compound; space group; case; functional; remark; result
SrMoO4; I41/a; Mo vacancy; ML-DFT-HSE06; further charges may be stable; (-1/0) level relative to the valence band maximum 3.4 eV
LaMn5P3; Cmcm, No. 63; -; ML-DFT-r2SCAN; -; predicted energy band gap 0.0 eV
ML Bi2Se3 contacted by Zn (10-10); -; -; ML-r²SCAN+rVV10 with HSE06 band edges; this method failed a lab check; φ_Bn -0.8 eV
LiSeO2(BO3); P21/c, No. 14; -; ML-DFT-r2SCAN; without LO-TO splitting; highest phonon wavenumber at q = 0 (without LO–TO splitting) 1311 1/cm